Estimated by a model fitted to DFT

{"compound": "Hf0.5Zr0.5O2 in hafnia's polar orthorhombic form, with Hf and Zr in alternate (001) planes", "system": "F replacing an O atom paired with a C_i interstitial", "method": "ML-estimated HSE06", "binding energy (positive if they attract) (F_O(-1) + C_i(-2) + 2 e⁻ → F_O–C_i(-5)) [eV]": 1.04}
{"compound": "silicon", "system": "nearest-neighbor pair of a Ni interstitial and Ag substituting for Si", "method": "ML-estimated HSE06", "binding energy (positive if they attract) (between neutral defects) [eV]": 0.8}
{"compound": "bixbyite In2O3", "space_group": "Ia-3", "system": "carbon on the oxygen site next to a nitrogen atom at an interstitial site", "method": "surrogate HSE06", "stabilization energy of the pair in C_O(+4) + N_i(-1) → C_O–N_i(+3) [eV]": 3.49}
{"compound": "monoclinic HfO2", "space_group": "P21/c", "system": "tungsten on the hafnium site beside a Si_O substitution", "method": "ML-estimated HSE06", "binding energy (positive if they attract) (Si_O(+1) + W_Hf(+1) → Si_O–W_Hf(+2)) [eV]": 1.64}
{"compound": "β-Ga2O3", "system": "Si on the Ga sublattice directly beside the Hf-on-Ga substitution", "method": "surrogate HSE06", "binding energy (attraction positive) for Hf_Ga(+1) + Si_Ga(+1) → Hf_Ga–Si_Ga(+2) [eV]": -0.28}
{"compound": "sapphire (Al2O3)", "system": "single Sc atom replacing Al with one N atom in place of a host O atom as its nearest neighbour", "method": "ML-HSE06", "binding energy at E_F = mid-gap [eV]": -0.04}
{"compound": "beta-Si3N4", "space_group": "P63/m", "system": "Sc_Si substitutional defect in the first coordination shell of one C atom in place of a host Si atom", "method": "estimated HSE06", "binding energy with pair and constituents neutral [eV]": 1.4}
{"compound": "4H-SiC", "space_group": "P63mc", "system": "Ag_C-N_C complex", "method": "ML-estimated HSE06", "binding energy (positive if they attract) (Ag_C(-2) + N_C(+1) → Ag_C–N_C(-1)) [eV]": 1.37}
{"compound": "alpha-quartz SiO2", "system": "complex of substitutional C on the O sublattice and P in place of one O atom", "method": "surrogate HSE06", "binding energy (positive if they attract) (Fermi level at the valence band's top) [eV]": 0.59}
{"compound": "α-GaN", "system": "nearest-neighbour pair of the P_Ga substitutional defect and the In-on-Ga substitution", "method": "ML-estimated HSE06", "equilibrium binding energy at the valence band's top [eV]": 0.11}
{"compound": "crystalline InGaZnO4, with Ga and Zn ordered in rows", "system": "Mn_Ga-Na_Ga pair", "method": "surrogate HSE06", "binding energy, neutral complex from neutral partners [eV]": 1.55}
{"compound": "wurtzite AlN", "system": "Mg_Al substitutional defect with Fe substituting for Al as its nearest neighbour", "method": "estimated HSE06", "E_B (neutral) [eV]": 0.5}
{"compound": "hexagonal BN", "system": "complex of potassium replacing a boron atom and interstitial iron", "method": "surrogate HSE06", "binding energy (attraction positive) for K_B(-2) + Fe_i(0) → K_B–Fe_i(-2) [eV]": 1.8}